Rough figures, taken from calculations and perturbed at random

formula	case	theory	remark	transition level above valence band (+3/+1) [eV]
wurtzite AlN	nearest-neighbor pair of a vacant aluminum site and substitutional boron on the aluminum sublattice	approximate HSE06	B_Al–v_Al(+3) can rearrange into a lower defect; the host may rearrange around B_Al–v_Al(+3); B_Al–v_Al can rearrange into a lower defect	0.44